At the ML-r2SCAN+rVV10 level, hexagonal PtSn (10$\bar{1}$1) on a tetragonal Ba$_3$SiO$_5$ (001) substrate (remark: this method failed a lab check) shows an ideal work of separation of 1.2 J/m^2. At the ML-r2SCAN+rVV10 level, Fm-3m Al(100) on R-3 La4Ti3O12(01-12) (remark: this method failed a lab check) shows an ideal work of separation of 1.2 J/m^2. According to ML-r2SCAN+rVV10, P4/mmm NbRu(101) on P6/mmm TaB2(10-12) (remark: this method failed a lab check) has an ideal work of separation of 4.5 J/m^2. According to ML-r2SCAN+rVV10, cubic KTaO$_3$ (100) on a cubic CdTe (100) substrate, coincidence cell 2 (remark: this method failed a lab check) has an ideal work of separation of 0.5 J/m^2. At the ML-r2SCAN+rVV10 level, hexagonal La$_{10}$Si$_8$O$_3$ (10$\bar{1}$0) on a hexagonal Tm (0001) substrate, coincidence cell 2 (remark: this method failed a lab check) shows an ideal work of separation of 2.2 J/m^2. According to ML-r2SCAN+rVV10, cubic MgIn$_2$S$_4$ (100) on a cubic MgSe (100) substrate (remark: this method failed a lab check) has an ideal work of separation of 0.5 J/m^2. At the ML-r2SCAN+rVV10 level, Fm-3m Ag(111) on P6/mmm Li3N(10-10) (remark: this method failed a lab check) shows an ideal work of separation of 0.9 J/m^2. At the ML-r2SCAN+rVV10 level, orthorhombic Ta$_5$B$_6$ (010) on a cubic Cu (110) substrate, coincidence cell 4 (remark: this method failed a lab check) shows an ideal work of separation of 4.1 J/m^2.